Machine-learning estimates, not calculations

{"formula": "alpha-Al2O3", "sg": "R-3c", "case": "Cl on O's site next to interstitial Ni", "xc": "ML-predicted HSE", "binding energy (positive if they attract) (Cl_O(-1) + Ni_i(0) → Cl_O–Ni_i(-1)) [eV]": 1.21}
{"formula": "beta-gallia", "case": "H at an interstitial site adjacent to Be at an interstitial site", "xc": "ML-estimated HSE", "binding energy (positive if they attract) (between neutral defects) [eV]": 0.45}
{"formula": "quartz (silicon dioxide)", "sg": "P3221", "case": "Cu at an interstitial site adjacent to an Y-on-Si substitution", "xc": "ML-HSE", "binding energy (positive if they attract) (Y_Si(0) + Cu_i(+1) → Y_Si–Cu_i(+1)) [eV]": 2.34}
{"formula": "molybdenite (molybdenum(IV) sulfide)", "sg": "P63/mmc", "case": "Cl at an interstitial site adjacent to a La-on-Mo substitution", "xc": "ML-predicted HSE", "binding energy (positive if they attract) (Fermi level at mid-gap) [eV]": 0.94}
{"formula": "monoclinic hafnium dioxide", "case": "N at an interstitial site adjacent to interstitial Hf", "xc": "surrogate HSE", "binding energy (positive if they attract) (Hf_i(+2) + N_i(-3) → Hf_i–N_i(-1)) [eV]": 2.34}
{"formula": "4H-SiC", "sg": "P63mc", "case": "Mg on Si's site next to interstitial Na", "xc": "ML-predicted HSE", "binding energy (positive if they attract) (Mg_Si(-1) + Na_i(+1) → Mg_Si–Na_i(0)) [eV]": 0.93}
{"formula": "monoclinic zirconium oxide", "case": "Fe at an interstitial site adjacent to a S-on-O substitution", "xc": "estimated HSE", "binding energy (positive if they attract) (Fermi level at the conduction band's bottom) [eV]": 0.55}
{"formula": "wurtzite aluminum nitride", "case": "Si-on-Al substitution adjacent to a Fe-on-Al substitution", "xc": "surrogate HSE", "binding energy (positive if they attract) (Fe_Al(0) + Si_Al(+1) → Fe_Al–Si_Al(+1)) [eV]": 0.04}
{"formula": "c-boron nitride", "case": "Ta-on-B substitution adjacent to a S-on-N substitution", "xc": "surrogate HSE", "binding energy (positive if they attract) (between neutral defects) [eV]": 1.93}
{"formula": "HZO (HfZrO4)", "sg": "Pc", "case": "Ga-on-Zr substitution adjacent to a Br-on-O substitution, atomically ordered alloy", "xc": "ML-predicted HSE", "binding energy (positive if they attract) (between neutral defects) [eV]": 5.43}
{"formula": "beta-silicon nitride", "case": "H at an interstitial site adjacent to a Zr-on-Si substitution", "xc": "ML-HSE", "binding energy (positive if they attract) (Fermi level at the conduction band's bottom) [eV]": -0.15}
{"formula": "zinc-blende ZnSe", "case": "Te-on-Se substitution adjacent to a Si-on-Zn substitution", "xc": "surrogate HSE", "binding energy (positive if they attract) (Fermi level at the conduction band's bottom) [eV]": 0.45}
{"formula": "CuAu-type GaInAs2", "case": "As vacancy adjacent to a Ba-on-In substitution, atomically ordered alloy", "xc": "estimated HSE", "binding energy (positive if they attract) (between neutral defects) [eV]": 1.56}
{"formula": "carbon (C)", "sg": "Fd-3m", "case": "Na at an interstitial site adjacent to an As substitutional", "xc": "ML-HSE", "binding energy (positive if they attract) (Fermi level at mid-gap) [eV]": -1.29}
{"formula": "wurtzite GaN", "sg": "P63mc", "case": "vacancy of Ga next to interstitial Co", "xc": "estimated HSE", "binding energy (positive if they attract) (v_Ga(-3) + Co_i(+1) → v_Ga–Co_i(-2)) [eV]": 3.42}
{"formula": "c-silicon", "case": "vanadium at an interstitial site adjacent to Cl at an interstitial site", "xc": "surrogate HSE", "binding energy (positive if they attract) (Cl_i(0) + vanadium_i(0) → Cl_i–vanadium_i(0)) [eV]": 1.41}
{"formula": "zinc-blende AlAs", "sg": "F-43m", "case": "Sb on Al's site next to Ti on Al's site", "xc": "surrogate HSE", "binding energy (positive if they attract) (Sb_Al(+2) + Ti_Al(0) → Sb_Al–Ti_Al(+2)) [eV]": 0.12}
{"formula": "cubic Y2O3", "sg": "Ia-3", "case": "Mg on Y's site next to W on Y's site", "xc": "ML-predicted HSE", "binding energy (positive if they attract) (Mg_Y(-1) + W_Y(-2) → Mg_Y–W_Y(-3)) [eV]": -0.29}
{"formula": "zinc-blende gallium(III) phosphide", "sg": "F-43m", "case": "F at an interstitial site adjacent to a La-on-Ga substitution", "xc": "surrogate HSE", "binding energy (positive if they attract) (La_Ga(0) + F_i(+1) → La_Ga–F_i(+1)) [eV]": 0.46}
{"formula": "2H-WSe2", "sg": "P63/mmc", "case": "Mo on W's site next to S on Se's site", "xc": "estimated HSE", "binding energy (positive if they attract) (between neutral defects) [eV]": -0.07}
{"formula": "diamond-cubic germanium", "sg": "Fd-3m", "case": "O at an interstitial site adjacent to a Ga substitutional", "xc": "ML-predicted HSE", "binding energy (positive if they attract) (Ga_Ge(-1) + O_i(0) → Ga_Ge–O_i(-1)) [eV]": 0.12}
{"formula": "InGaZnO4", "sg": "P2/m", "case": "Mg on Zn's site next to Sc on Ga's site, an ordered alloy", "xc": "surrogate HSE", "binding energy (positive if they attract) (between neutral defects) [eV]": 0.02}
{"formula": "rutile SnO2", "sg": "P42/mnm", "case": "As on O's site next to I on O's site", "xc": "surrogate HSE", "binding energy (positive if they attract) (As_O(+1) + I_O(+1) → As_O–I_O(+2)) [eV]": 0.44}
{"formula": "cubic indium sesquioxide", "case": "Li at an interstitial site adjacent to a S-on-O substitution", "xc": "ML-HSE", "binding energy (positive if they attract) (between neutral defects) [eV]": 0.06}
{"formula": "zinc-blende SiGe", "sg": "F-43m", "case": "P on Si's site next to Se on Ge's site, an ordered alloy", "xc": "estimated HSE", "binding energy (positive if they attract) (P_Si(+1) + Se_Ge(0) → P_Si–Se_Ge(+1)) [eV]": 0.84}
{"formula": "zircon-type hafnium orthosilicate", "case": "H at an interstitial site adjacent to a Sc-on-Si substitution", "xc": "ML-HSE", "binding energy (positive if they attract) (Fermi level at the valence band's top) [eV]": 0.25}
{"formula": "zinc-blende cadmium telluride", "case": "H at an interstitial site adjacent to an I-on-Te substitution", "xc": "estimated HSE", "binding energy (positive if they attract) (I_Te(+1) + H_i(+1) → I_Te–H_i(+2)) [eV]": -0.21}
{"formula": "A-type lanthanum(III) oxide", "case": "Sr-on-La substitution adjacent to an As-on-O substitution", "xc": "ML-estimated HSE", "binding energy (positive if they attract) (As_O(+7) + Sr_La(-1) → As_O–Sr_La(+6)) [eV]": 1.49}
{"formula": "sinoite (disilicon dinitride oxide)", "case": "Se-on-N substitution adjacent to a S-on-O substitution", "xc": "ML-predicted HSE", "binding energy (positive if they attract) (S_O(+1) + Se_N(+1) → S_O–Se_N(+2)) [eV]": -0.33}
{"formula": "zinc-blende GaAs", "sg": "F-43m", "case": "Al on Ga's site next to Mn on Ga's site", "xc": "ML-predicted HSE", "binding energy (positive if they attract) (between neutral defects) [eV]": 0.05}
{"formula": "B4 zinc(II) oxide", "case": "Ti-on-Zn substitution adjacent to an Al-on-Zn substitution", "xc": "ML-predicted HSE", "binding energy (positive if they attract) (between neutral defects) [eV]": -0.54}
{"formula": "B1 magnesia", "case": "N at an interstitial site adjacent to a Be-on-Mg substitution", "xc": "ML-estimated HSE", "binding energy (positive if they attract) (Fermi level at the conduction band's bottom) [eV]": 0.98}